Machine-learning estimates, not calculations

WS2 (space group P63/mmc), interstitial Ta atoms with charge +2, bulk 2H; ML-estimated r2SCAN; hopping barrier for long-range diffusion 1.4 eV
ZnTe (space group F-43m), tin hopping via vacancies, zinc-blende, on Zn's site, paired with a vacancy of Zn, charge -2; estimated r2SCAN; migration barrier 1.49 eV
GeO2 (space group P42/mnm), interstitial carbon diffusion, rutile, charge 0; ML-predicted r2SCAN; activation energy for migration 1.69 eV
SiC (space group F-43m), mobile interstitial Cr in charge state 0, 3C; estimated r2SCAN; migration barrier 3.2 eV
rhombohedral lanthanum aluminate, vanadium interstitial migration, 5+ charge state; ML-predicted hybrid DFT (HSE06); migration barrier 2.64 eV
NiSi (space group Pnma), Mo_Si–V_Si pair, orthorhombic; surrogate r2SCAN; hopping barrier for long-range diffusion 1.82 eV
ZrSiO4 (space group I41/amd), substitutional Cl on the O sublattice diffusing with a O vacancy, q = -1, zircon-type; ML-HSE06; rate-limiting migration barrier 4.4 eV
BN (space group F-43m), interstitial Br diffusion, zinc-blende, charge +3; ML-estimated r2SCAN; migration barrier 3.66 eV
C, interstitial W atom, q = +2, diamond-cubic; ML-predicted r2SCAN; migration barrier 3.76 eV
ZrN (space group Fm-3m), P migration by the vacancy mechanism, rock-salt, on Zr's site, paired with a vacancy of Zr; estimated r2SCAN; kinetic barrier to long-range diffusion 3.13 eV
monoclinic ZrO2, Zr-site Fe with an adjacent Zr vacancy [-5]; ML-estimated r2SCAN; long-range migration barrier 2.24 eV
rock-salt MgO, K_Mg–V_Mg complex [-3]; surrogate r2SCAN; kinetic barrier to long-range diffusion 2.38 eV